Estimates, from a fitted model

For each compound: ML-estimated band gap [eV]; ML-estimated melting temperature [K]; ML-estimated bulk modulus B [GPa]
NaH4C3N3S4: 3.80, 460, 11.5
TeS: 1.38, 590, 17.0
Pr$_3$V$_3$I$_4$O$_{22}$: 2.88, 1100, 58
KCeCdSe$_3$: 2.28, 1400, 28.2
CuNbCl2 (R-3m): 1.34, 920, 52
Al$_{0.61}$NSc$_{0.39}$ (No. 186): 4.38, 2400, 164
SrLa$_{1.9}$Ga$_{0.1}$Se$_4$: 2.19, 1800, 58
Cs$_2$PdBr$_4$ (cesium tetrabromopalladate(II)): 1.95, 730, 10.6